| formula | symmetry | method | D_calc [g/cm3] |
|---|---|---|---|
| Ti2O2Mg | Pmmn, no. 59 | ML-DFT-r2SCAN | 4.30 |